Predictions of a model fitted to DFT for possibly hypothetical materials.

When the (110) face of cesium tantalum sulfide (Cs₄Ta₂S₁₁) (Pca2₁) is calculated with ML-r2SCAN+rVV10, the VBM depth below vacuum is 4.16 eV.
When the (111̄) face of RbBSe₃ (P2₁/c) is calculated with ML-r2SCAN+rVV10, the VBM depth below vacuum is 4.51 eV.
When the (112̄0) face of barium tungsten oxide (Ba₃WO₆) (R3̄) is calculated with ML-r2SCAN+rVV10, the VBM depth below vacuum is 3.94 eV.
When the (101̄2) face of yttrium indium telluride (YInTe₂) (P6₃/mmc) is calculated with ML-r2SCAN+rVV10, the VBM depth below vacuum is 4.13 eV.
When the (001) surface of Zr2Nb3O10 (P21/c) is calculated with ML-r2SCAN, the VBM depth below vacuum is 4.43 eV.
We ran ML-r2SCAN on the (100) face of manganese tantalum oxide (Mn₃Ta₇O₂₀) (Cmmm) and found that its VBM depth below vacuum is 4.86 eV.
When the (001) face of SrSn(PO₄)₂ (C2/m) is calculated with ML-r2SCAN, the VBM depth below vacuum is 4.78 eV.
We ran ML-r2SCAN on the (001) surface of Ag2MgSnTe4 (I-42m) and found that its VBM depth below vacuum is 5.22 eV.
When the (100) face of Rb₃P₆N₁₁ (P4bm) is calculated with ML-r2SCAN, the VBM depth below vacuum is 4.52 eV.
We ran ML-r2SCAN on the (111̄) face of Ca(BF₄)₂ (C2/c) and found that its VBM depth below vacuum is 10.02 eV.
When the (110) face of potassium gallium telluride (KGaTe₂) (I4/mcm) is calculated with ML-r2SCAN, the VBM depth below vacuum is 3.33 eV.
We ran ML-r2SCAN on the (0001) face of ordered Cd₀.₅Mg₀.₅MoN₂ (P3̄m1) and found that its VBM depth below vacuum is 4.26 eV.